Estimated by a model fitted to DFT

Within ML-predicted r²SCAN+rVV10, cubic Cs2PbCl6(100)/trigonal SrSb2O6(10-12) is found to have a work of separation per unit area of 0.3 J/m².

cubic HoTl(110)/rhombohedral Ni3C(10-14) was studied in ML-predicted r²SCAN+rVV10, where its work of separation per unit area equals 3.5 J/m².

R-3c Al2O3(01-12) on R-3c Ga2O3(10-11) was studied in ML-predicted r²SCAN+rVV10, where its work of separation per unit area equals 2.2 J/m².

Within ML-predicted r²SCAN+rVV10, hexagonal Re(0001)/orthorhombic IrSi(011) is found to have a work of separation per unit area of 3.9 J/m².

the Ir(001)/delafossite-structured PtCoO2(01−12) interface was studied in ML-predicted r²SCAN+rVV10 (remark: this method has passed no lab check, and failed one on pairs that react), where its interface separation energy equals 3.1 J/m².

fluorite-type PtIn2(110)/α-Ti3AlC2(0001) was studied in ML-predicted r²SCAN+rVV10, where its work of separation per unit area equals 3.2 J/m².

cubic LaRu2(100)/tetragonal BaTiO3(110) was studied in ML-predicted r²SCAN+rVV10 (remark: this method failed a lab check: work of separation), where its work of separation per unit area equals 1.8 J/m².

Within ML-predicted r²SCAN+rVV10, Fm-3m LaBi(100) on Cmcm CsCuO(010) (remark: this method failed a lab check: work of separation) is found to have a work of separation per unit area of 0.5 J/m².

Within ML-predicted r²SCAN+rVV10, P4/mmm FePd(001) on P63/mmc PdTe(10-10) is found to have a work of separation per unit area of 2.6 J/m².

cubic BaS(100)/cubic GaSb(100) was studied in ML-predicted r²SCAN+rVV10, where its work of separation per unit area equals 0.7 J/m².

Within ML-predicted r²SCAN+rVV10, cubic ScPt3(111)/cubic SrCl2(111) (remark: this method failed a lab check: work of separation) is found to have a work of separation per unit area of 0.6 J/m².

L12 NbIr3(111)/hexagonal Hf3Al3C5(0001) was studied in ML-predicted r²SCAN+rVV10, where its work of separation per unit area equals 4.5 J/m².

Within ML-predicted r²SCAN+rVV10, Pmmn Ag3Sn(100) on P63/mmc Tm(10-11) is found to have a work of separation per unit area of 2.6 J/m².

cubic CuCl(111)A/tetragonal Bi2O2Se(101) was studied in ML-predicted r²SCAN+rVV10, where its work of separation per unit area equals 0.4 J/m².

Within ML-predicted r²SCAN+rVV10, bcc Ta(110)/tetragonal HfO2(101) (remark: this method failed a lab check: work of separation) is found to have a work of separation per unit area of 2.2 J/m².

orthorhombic NiSi(011)/fcc Pt(111) was studied in ML-predicted r²SCAN+rVV10, where its work of separation per unit area equals 4.1 J/m².

Within ML-predicted r²SCAN+rVV10, Pnma Ca2Si(001) on R-3 BaSnF6(01-12) is found to have a work of separation per unit area of 1.3 J/m².

orthorhombic ScGe2(010)/orthorhombic CoB(110) was studied in ML-predicted r²SCAN+rVV10, where its work of separation per unit area equals 3.5 J/m².

F-43m ZnTe(110) on C2/m SrBi2O4(100) was studied in ML-predicted r²SCAN+rVV10, where its work of separation per unit area equals 0.4 J/m².

hexagonal ZrNi3(10-10)/tetragonal Sn(101) was studied in ML-predicted r²SCAN+rVV10, where its work of separation per unit area equals 3 J/m².

TiSi2(021) [Cmcm]/orthorhombic Zr2Se(100) was studied in ML-predicted r²SCAN+rVV10, where its work of separation per unit area equals 2.4 J/m².

Within ML-predicted r²SCAN+rVV10, Imma BaAg2(011) on Fd-3m ZnGa2O4(111) (remark: this method failed a lab check: work of separation) is found to have a work of separation per unit area of 2.5 J/m².

Within ML-predicted r²SCAN+rVV10, hexagonal TaSi2(0001)/bcc Li(111) is found to have a work of separation per unit area of 2.3 J/m².

Within ML-predicted r²SCAN+rVV10, Pnma IrGe(101) on Fm-3m CaO(100) (remark: this method failed a lab check: work of separation) is found to have a work of separation per unit area of 0.9 J/m².

Within ML-predicted r²SCAN+rVV10, the Ti(0001)/Fe2P-structured Pd2Si(11−21) interface (remark: this method has passed no lab check, and failed one on pairs that react) is found to have an interface separation energy of 4.2 J/m².

P63/mmc MnBi(10-10) on Cmcm NbB(111) was studied in ML-predicted r²SCAN+rVV10, where its work of separation per unit area equals 2.2 J/m².

hexagonal YGa2(10-11)/chalcopyrite CuBS2(103) was studied in ML-predicted r²SCAN+rVV10 (remark: this method failed a lab check: work of separation), where its work of separation per unit area equals 1.2 J/m².

C2/m CoGe(110) on Cmcm ZrSi2(021) was studied in ML-predicted r²SCAN+rVV10, where its work of separation per unit area equals 3.6 J/m².

hexagonal Tm(0001)/MAX-phase V2GaC(0001) was studied in ML-predicted r²SCAN+rVV10, where its work of separation per unit area equals 3.7 J/m².

Pm-3m FeCo(110) on Fm-3m LaP(100) was studied in ML-predicted r²SCAN+rVV10 (remark: this method failed a lab check: work of separation), where its work of separation per unit area equals 2.2 J/m².

Within ML-predicted r²SCAN+rVV10, Fm-3m Co(100) on Fd-3m YNi2(111) is found to have a work of separation per unit area of 3.4 J/m².

cubic PdCu3(100)/bcc Mo(110) was studied in ML-predicted r²SCAN+rVV10, where its work of separation per unit area equals 4.1 J/m².